DyK$_{3}$O$_{7}$Si$_{2}$ (No. 193), Ba substituting for K, under the most favorable growth conditions for the defect | ML-r2SCAN with HSE06 band edges (remark: further charges may be stable) | formation energy with the Fermi level at midgap -0.70 eV
amorphous Al<sub>2</sub>O<sub>3</sub>-P<sub>2</sub>O<sub>5</sub> (molar ratio 86:14) | ML-r2SCAN+rVV10 (remark: a learned potential made the glass) | material density 3.02 g cm⁻³
C<sub>11</sub>H<sub>14</sub>N<sub>4</sub>O<sub>9</sub>Zn (P-1), Vac<sub>H</sub><sup>0</sup>, H-rich | ML-r2SCAN meta-GGA | energy of formation 2.25 eV
SrY<sub>2</sub>IrO<sub>6</sub> (P2<sub>1</sub>/c) | ML-r2SCAN meta-GGA | electron band mass 16.2 m₀
WOI<sub>4</sub> (P2<sub>1</sub>) | ML-r2SCAN+rVV10 | electron band mass 1.23 m₀
Ge14H18Co2N2O14 (C2) | ML-r2SCAN+rVV10 | bulk modulus 22.0 GPa
HgCdTeSe (I2<sub>1</sub>2<sub>1</sub>2<sub>1</sub>) | ML-r2SCAN+rVV10 | bulk modulus 47.3 GPa
K0.5Na0.5Ta0.5Nb0.5O3/PbSn0.25Ti0.75O3 on CaHf0.75Ge0.25O3(001) | an ML model of a dielectric-dependent hybrid + SOC (remark: this method failed a lab check) | CBO (second layer relative to the first layer) 0.10 eV
AgCdBeClF<sub>4</sub> (F-43m) | ML-HSE06 hybrid DFT | estimated energy gap 3.64 eV
CaZn<sub>2</sub>P<sub>2</sub>(10-11) [P-3m1] with a LaOCl(001) [P4/nmm] overlayer | ML-r2SCAN+rVV10 (remark: this method failed a lab check) | work of interfacial separation 0.37 J m⁻²
GeS(001) [Pnma] deposited on Ba<sub>2</sub>TiSi<sub>2</sub>O<sub>8</sub>(100) [P4bm] | ML-r2SCAN+rVV10 with HSE06 band edges | VBO (film relative to the substrate) 3.65 eV
crystalline Ir3Ni on amorphous HfSiO4 | ML-r2SCAN meta-GGA (remark: a learned potential made the glass) | W<sub>sep</sub> (unrelaxed) 0.81 J m⁻²
AlGaN<sub>2</sub>(100) [Pmc2<sub>1</sub>] [wurtzite (11-20)] with a Co<sub>2</sub>Si(001) [Pnma] overlayer | ML-r2SCAN+rVV10 (remark: this method failed a lab check) | work of interfacial separation 2.33 J m⁻²
1L Bi<sub>2</sub>Te<sub>3</sub> on a Nb(110) electrode | ML-r2SCAN+rVV10 with HSE06 band edges (remark: this method failed a lab check) | Schottky barrier Φ<sub>n</sub> -0.62 eV
BaSrCaMg (P42/mnm), (110) surface | ML-r2SCAN meta-GGA | specific surface energy 0.45 J m⁻²
P21/c Ag2SiS3(001) on R-3m BaSiF6(11-20) | ML-r2SCAN+rVV10 with HSE06 band edges | VBO (film relative to the substrate) 4.55 eV
YTmSc2Ge2O11 (Fd-3m), O migration by the vacancy mechanism, charge: -2, path: the easiest | ML-HSE06 on a learned potential's paths | migration energy barrier 0.73 eV
S20H18O8 (P-1) | ML-r2SCAN+rVV10 | valence-band hole effective mass 6.7 m₀
K2CdNp3O12 (C2/m) | ML-r2SCAN meta-GGA | bulk modulus 54 GPa
Ba0.5Ca0.5HfO3/K0.5Na0.5NbO3 on Ba0.5Sr0.5TiO3(001) | an ML model of a dielectric-dependent hybrid + SOC (remark: this method failed a lab check) | CBO (second layer relative to the first layer) -2.60 eV
amorphous Si69C31 oxynitride with 42% N | ML-r2SCAN meta-GGA (remark: a learned potential made the glass) | static dielectric constant 5.71
Ga<sub>0.375</sub>Al<sub>0.625</sub>As/GaAs heterojunction, pseudomorphic on GaP(110) | ML-HSE06 + SOC (remark: this method failed a lab check) | VBO (first layer relative to the second layer) -0.36 eV
Au<sub>3</sub>PSe<sub>4</sub> (P-3m1) | ML-r2SCAN+rVV10 | isotopically pure average lattice thermal conductivity at room temperature (r2SCAN, BTE) 0.88 W/(m K)
Ga<sub>0.6875</sub>In<sub>0.3125</sub>As/Hg<sub>0.3125</sub>Zn<sub>0.3125</sub>Mg<sub>0.375</sub>Se heterojunction, pseudomorphic on GaSb(001) | ML-HSE06 + SOC (remark: this method failed a lab check) | VBO (first layer relative to the second layer) 0.90 eV